Approximate values from a learned model.

ML-r²SCAN+rVV10 run on melt-quenched amorphous Y0.83Al0.17O1.5 (remark: a learned potential made the glass) finished: Young's modulus = 114 GPa